Approximate values from a learned model (not calculations):

formula, symmetry, theory, Fröhlich α (electrons)
ordered Hf0.75Ti0.25O2, P-43m, ML-DFT-r2SCAN, 5.1
SrBi2O4, C2/m, ML-r²SCAN+rVV10 and r²SCAN, 2.30
DyHo3S6, P21/m, ML-DFT-r2SCAN, 1.54
AcGa(BO3)2, R-3, ML-DFT-r2SCAN, 2.95
AlPaO4, I4_1md, ML-DFT-r2SCAN, 8.5
Bi2S6O21, P-1, ML-DFT-r2SCAN, 8.0
C8H9N3O2S2, P2_12_12_1, ML-DFT-r2SCAN, 5.5
Li3VSe2S2, Cmm2, ML-DFT-r2SCAN, 1.84
Ba2AcInO5, Cmc2_1, ML-DFT-r2SCAN, 2.19
BaB2C2, I4/mcm, ML-DFT-r2SCAN, 0.44
MgZrPd2Sb2, I-42d, ML-DFT-r2SCAN, 0.182
Ca2BeWO6, P2_1/c, ML-DFT-r2SCAN, 3.19
CoPTe, P2_1/c, ML-DFT-r2SCAN, 0.176
BaSrMn2F8, Cc, ML-DFT-r2SCAN, 4.5
AuPSeS2, C2/m, ML-r²SCAN+rVV10 and r²SCAN, 0.271
SrAlF5, P2_12_12_1, ML-DFT-r2SCAN, 4.6